tetragonal ZrH₂(101) on hexagonal GdInO₃(101̄0) / ML-r2SCAN+rVV10 with HSE06 band edges (remark: this method failed a lab check; 4f levels left out) / n-type SBH 0.2 eV
C₁₄H₁₃FN₂O₅ [Fdd2] / ML-r2SCAN+rVV10 / m_e* 8 m_0
amorphous Se₀.₄₂Ge₀.₃₇Si₀.₂₁ / ML-r2SCAN with HSE06's shift (remark: a learned potential made the glass; this method failed a lab check) / estimated Tauc gap energy E_T 1.0 eV
Cu₂BePtS₄ [Pmn2₁], migration of the Cu vacancy, ion charge: 1, path: the easiest / ML-HSE06 on a learned potential's paths / migration energy 0.9 eV
Na₁₇N₆H [P31m] / ML-HSE06 / estimated band-gap energy 0.5 eV
In₀.₁₈₇₅Al₀.₃₇₅Ga₀.₄₃₇₅N–Al₀.₇₅Ga₀.₂₅N heterointerface grown on GaN(101̄0) / ML-HSE06 + spin-orbit coupling (remark: this method failed a lab check) / CBM of Al₀.₇₅Ga₀.₂₅N relative to In₀.₁₈₇₅Al₀.₃₇₅Ga₀.₄₃₇₅N 0.9 eV
Ti₄In₂SiGe₆ [P6/mmm], V_Ge[0] center, Ge-rich regime / ML-r²SCAN / defect formation energy 0.5 eV
K₂RbSi₆Ag₃Cl₁₈ [P1̄] / ML-r²SCAN / estimated band-gap energy 3.3 eV
amorphous In0.8Y0.2O1.5 on Si / ML-r2SCAN with hybrid band edges (remark: a learned potential made the glass; this method failed a lab check) / conduction band discontinuity (barrier for electrons) -1.1 eV
ScAg₂O₃(101̄0) slab [P6̄2m] / ML-r²SCAN / electron work function 5.6 eV
Sb16Te3 [R-3m] / ML-r2SCAN+rVV10 / bulk modulus 38 GPa
Sc₈Sb₄Se₃ [C2/m] / ML-r²SCAN / estimated band-gap energy 0.0 eV